At the ML-r²SCAN level, Nd3TmO6 (R-3) shows an effective mass of electrons of 0.5 m_0.